Q: What does ML-r²SCAN+rVV10 give for amorphous In70P25Ge5 oxide (remark: a learned potential made the glass)?
A: The formation energy per atom (E$_{form}$) is -2.04 eV atom⁻¹.

Task: estimate the ML-DFT (r2SCAN) result for amorphous Co88Nb8Y4 (remark: a learned potential made the glass).
Answer: formation energy per atom (E$_{form}$) 0.08 eV atom⁻¹

Task: estimate the ML-r²SCAN+rVV10 result for a-Hf$_{0.75}$Al$_{0.22}$Zr$_{0.03}$O$_{1.17}$N$_{0.48}$ (remark: a learned potential made the glass).
Answer: formation energy per atom (E$_{form}$) -3.01 eV atom⁻¹

Task: estimate the ML-r²SCAN+rVV10 result for a-La$_{13}$Sb$_{47}$Se$_{40}$ (at.%) (remark: a learned potential made the glass).
Answer: formation energy per atom (E$_{form}$) -0.48 eV atom⁻¹